ML estimates for possibly hypothetical materials (not simulated directly).

LaAg3Cu9 (C2/m, monoclinic) was studied in ML-DFT-r2SCAN, where its maximum plasma energy ħω_p equals 4.78 eV.

Within ML-DFT-r2SCAN, Cr4GaC2As (P-6m2, hexagonal) is found to have a maximum plasma energy ħω_p of 2.54 eV.

Within ML-DFT-r2SCAN, Cr3NbW (C2/m, monoclinic) is found to have a maximum plasma energy ħω_p of 4.15 eV.

Within ML-DFT-r2SCAN, LiRh5 (P6/mmm) is found to have a maximum plasma energy ħω_p of 6.99 eV.

Within ML-DFT-r2SCAN, Mg2ScAg5Sn2 (C2/m, monoclinic) is found to have a maximum plasma energy ħω_p of 4.80 eV.

Within ML-DFT-r2SCAN, Ce4SiSe3 (I4/mmm, tetragonal) is found to have a maximum plasma energy ħω_p of 2.84 eV.

Within ML-DFT-r2SCAN, ordered Hf0.5Ti0.5ZnAl (P-3m1, trigonal) is found to have a maximum plasma energy ħω_p of 4.39 eV.

Within ML-DFT-r2SCAN, Y2Pt4Mn3Al (P-4m2, tetragonal) is found to have a maximum plasma energy ħω_p of 2.92 eV.

Within ML-DFT-r2SCAN, W2Ga5 (P4/mbm, tetragonal) is found to have a maximum plasma energy ħω_p of 3.85 eV.

Within ML-DFT-r2SCAN, Li3ScBi2 (P-3m1) is found to have a maximum plasma energy ħω_p of 0.79 eV.

La2Al5Ge2 (P4/mmm, tetragonal) was studied in ML-DFT-r2SCAN, where its maximum plasma energy ħω_p equals 4.92 eV.

Within ML-DFT-r2SCAN, Au8Sn3Ag3 (C2/m, monoclinic) is found to have a maximum plasma energy ħω_p of 5.88 eV.

Within ML-DFT-r2SCAN, MgCo6Zn6 (Immm, orthorhombic) is found to have a maximum plasma energy ħω_p of 5.49 eV.

Within ML-DFT-r2SCAN, Zr2Mg2Ge3 (C2/m, monoclinic) is found to have a maximum plasma energy ħω_p of 3.36 eV.

Within ML-DFT-r2SCAN, FePdPt (I4mm, tetragonal) is found to have a maximum plasma energy ħω_p of 7.31 eV.

Within ML-DFT-r2SCAN, Ir2TiPt (I4/mmm) is found to have a maximum plasma energy ħω_p of 6.17 eV.

Within ML-DFT-r2SCAN, TaTi2Zn2Ni (Pmm2, orthorhombic) is found to have a maximum plasma energy ħω_p of 3.82 eV.

Cs2Al2Bi3 (C2/m, monoclinic) was studied in ML-r2SCAN+rVV10, where its maximum plasma energy ħω_p equals 2.59 eV.

Ti3CoMn4 (P4/mmm, tetragonal) was studied in ML-DFT-r2SCAN, where its maximum plasma energy ħω_p equals 4.23 eV.

La3Mg8Ga2Ge5 (P42/mmc, tetragonal) was studied in ML-DFT-r2SCAN, where its maximum plasma energy ħω_p equals 3.20 eV.

Within ML-DFT-r2SCAN, Y3LiSi2 (Pnma) is found to have a maximum plasma energy ħω_p of 1.77 eV.

Within ML-DFT-r2SCAN, Zn2Pd8Sb (C2/m, monoclinic) is found to have a maximum plasma energy ħω_p of 4.90 eV.

Sr4Au9Ga13 (P-6m2, hexagonal) was studied in ML-DFT-r2SCAN, where its maximum plasma energy ħω_p equals 5.21 eV.

Within ML-DFT-r2SCAN, Ca6PdCu2 (P21/c) is found to have a maximum plasma energy ħω_p of 2.66 eV.

Within ML-DFT-r2SCAN, Sn5MnFe4 (P4/mmm, tetragonal) is found to have a maximum plasma energy ħω_p of 4.42 eV.

BiInS2 (R-3m, rhombohedral) was studied in ML-DFT-r2SCAN, where its maximum plasma energy ħω_p equals 4.93 eV.

Sr3Hf9Mg3O5 (Cmcm, orthorhombic) was studied in ML-DFT-r2SCAN, where its maximum plasma energy ħω_p equals 2.87 eV.

Within ML-DFT-r2SCAN, YAgGa2Pt2 (Cmcm, orthorhombic) is found to have a maximum plasma energy ħω_p of 5.88 eV.

Within ML-DFT-r2SCAN, Sr3LaSi4Ni12Ir4 (P4/mmm) is found to have a maximum plasma energy ħω_p of 2.95 eV.

ZrRhGa (P-62m, hexagonal) was studied in ML-DFT-r2SCAN, where its maximum plasma energy ħω_p equals 3.91 eV.

LaAuCo2 (P4/mmm) was studied in ML-DFT-r2SCAN, where its maximum plasma energy ħω_p equals 3.82 eV.

Within ML-DFT-r2SCAN, Li5Sn2Bi (P4/nmm, tetragonal) is found to have a maximum plasma energy ħω_p of 5.79 eV.